Surrogate-model predictions

crystal; functional; remark; result
Im-3m Ir3Ge7(100) on Fd-3m NdMg2(100); estimated r2SCAN+rVV10; -; ideal work of separation (W_sep) 2.8 J/m2
interface between Mo(110) and diamond-structured C(001); estimated r2SCAN+rVV10; this method failed its lab check; separation work 4.2 J/m2
P42/nmc ZrO2(100) on R-3m B(11-20); estimated r2SCAN+rVV10; -; ideal work of separation (W_sep) 2 J/m2
Fm-3m VN(100) on Pnnm NiSb2(101); estimated r2SCAN+rVV10; -; ideal work of separation (W_sep) 1.2 J/m2